{"compound": "SnCu2FeNa2S5", "space_group": "P21", "system": "neutral S vacancy defect (Vac_S), μ_S at the S-rich limit", "method": "ML-r2SCAN+rVV10", "formation energy [eV]": 2.0}
{"compound": "SrBaPH", "space_group": "P21/c", "method": "ML-HSE", "predicted energy gap [eV]": 2.1}
{"compound": "LaSc3S6", "space_group": "P21/c", "method": "ML-r²SCAN", "predicted energy gap [eV]": 1.7}
{"compound": "glassy Si0.78Sc0.22O1.7N0.13", "method": "ML-r²SCAN", "remark": "a learned potential made the glass", "predicted gap with tail states [eV]": 3.8}